Surrogate-model predictions

Compound	Functional	Remark	Ideal work of separation [J/m²]
SrNbO3(010) on an OsP2(101) substrate	ML-estimated r²SCAN+rVV10	this method failed a lab check: work of separation	2.23
Pnma Ni2Si(101) on Pbcn W2C(010)	ML-estimated r²SCAN+rVV10	-	4.59
Ni(111) on a Pt2Si(112) substrate	ML-estimated r²SCAN+rVV10	-	3.83
Zr(0001) on an Al(100) substrate	ML-estimated r²SCAN+rVV10	-	3.56
Cr3C2(001) on a hexagonal GaN(11-20) substrate	ML-estimated r²SCAN+rVV10	this method failed a lab check: work of separation	2.94
BaMoO3(111) on a NaCl(110) substrate	ML-estimated r²SCAN+rVV10	this method failed a lab check: work of separation	0.79
CoB(001) on an AlN(10-10) substrate	ML-estimated r²SCAN+rVV10	this method failed a lab check: work of separation	3.36
TmOI(001) on a HfGeTe4(010) substrate	ML-estimated r²SCAN+rVV10	-	0.2